ML-r²SCAN predicts that SrScSn (space group P63/mmc) has an orientation-averaged linear expansion coefficient α(300 K) of 13.8 ppm/°C. ML-r2SCAN, quasi-harmonic to first order gives cubic Mg4P6N12O (space group I-43m) a r²SCAN orientation-averaged coefficient of linear thermal expansion at 300 K of 2.3 ppm/°C. ML-r2SCAN, quasi-harmonic to first order gives monoclinic Nd2Mo2C3 (space group P2_1/c) a r²SCAN orientation-averaged coefficient of linear thermal expansion at 300 K of 5.9 ppm/°C. ML-r2SCAN, quasi-harmonic to first order gives monoclinic CaAl3 (space group C2/m) a r²SCAN orientation-averaged coefficient of linear thermal expansion at 300 K of 15.2 ppm/°C. ML-r2SCAN, quasi-harmonic to first order predicts that rhombohedral SrAlGa12Fe2Rh6 (space group R-3m) has a r²SCAN orientation-averaged coefficient of linear thermal expansion at 300 K of 11.9 ppm/°C. ML-r2SCAN, quasi-harmonic to first order predicts that orthorhombic Ru2Ni (space group Cmcm) has a r²SCAN orientation-averaged coefficient of linear thermal expansion at 300 K of 8.2 ppm/°C. ML-r²SCAN gives GdBiTeO6 (space group Pnma) an orientation-averaged linear expansion coefficient α(300 K) of 7.1 ppm/°C. ML-r2SCAN+rVV10, quasi-harmonic to first order predicts that cubic SnAs2 (space group Pa-3) has a r²SCAN orientation-averaged coefficient of linear thermal expansion at 300 K of 11.6 ppm/°C. ML-r2SCAN+rVV10, quasi-harmonic to first order gives orthorhombic Zr3Ga4Zn2 (space group Cccm) a r²SCAN orientation-averaged coefficient of linear thermal expansion at 300 K of 10.8 ppm/°C. ML-r2SCAN, quasi-harmonic to first order gives Sc15Os5C19 (space group Pbcm) a r²SCAN orientation-averaged coefficient of linear thermal expansion at 300 K of 6.4 ppm/°C. ML-r²SCAN gives orthorhombic InBiO3 (space group Pnma) an orientation-averaged linear expansion coefficient α(300 K) of 8.4 ppm/°C. ML-r2SCAN, quasi-harmonic to first order predicts that cubic InCu3SnPt (space group F-43m) has a r²SCAN orientation-averaged coefficient of linear thermal expansion at 300 K of 18.0 ppm/°C. ML-r2SCAN, quasi-harmonic to first order gives SrZr4N5 (space group I4/m) a r²SCAN orientation-averaged coefficient of linear thermal expansion at 300 K of 8.0 ppm/°C. ML-r2SCAN, quasi-harmonic to first order gives orthorhombic BFO (BiFeO3) (space group Pmm2) a r²SCAN orientation-averaged coefficient of linear thermal expansion at 300 K of 8.6 ppm/°C. ML-r²SCAN gives tetragonal Co5Te4 (space group I4/m) an orientation-averaged linear expansion coefficient α(300 K) of 16.4 ppm/°C. ML-r2SCAN, quasi-harmonic to first order predicts that tetragonal Y8O (space group P4_2/mnm) has a r²SCAN orientation-averaged coefficient of linear thermal expansion at 300 K of 9.9 ppm/°C. ML-r2SCAN+rVV10 gives orthorhombic germanium monosulfide (GeS) (space group Pnma) an orientation-averaged linear expansion coefficient α(300 K) of 11.5 ppm/°C. ML-r²SCAN predicts that orthorhombic BaAg2ZnSn (space group Imm2) has an orientation-averaged linear expansion coefficient α(300 K) of 19.1 ppm/°C. ML-r²SCAN gives rhombohedral V2CS2 (space group R-3m) an orientation-averaged linear expansion coefficient α(300 K) of 11.1 ppm/°C. ML-r2SCAN, quasi-harmonic to first order gives trigonal MgZn2N2 (space group P-3m1) a r²SCAN orientation-averaged coefficient of linear thermal expansion at 300 K of 14.3 ppm/°C. ML-r²SCAN gives orthorhombic Cs2MgBeAs2 (space group Ibam) an orientation-averaged linear expansion coefficient α(300 K) of 20.8 ppm/°C. ML-r2SCAN, quasi-harmonic to first order gives orthorhombic GdRe4Si2 (space group Pnnm) a r²SCAN orientation-averaged coefficient of linear thermal expansion at 300 K of 5.7 ppm/°C. ML-r2SCAN, quasi-harmonic to first order predicts that orthorhombic ZrNb8Ga4Bi7Ru7 (space group Pnma) has a r²SCAN orientation-averaged coefficient of linear thermal expansion at 300 K of 8.0 ppm/°C. ML-r2SCAN, quasi-harmonic to first order predicts that Ta3WCo8BeGa3 (space group Pm-3m) has a r²SCAN orientation-averaged coefficient of linear thermal expansion at 300 K of 7.5 ppm/°C.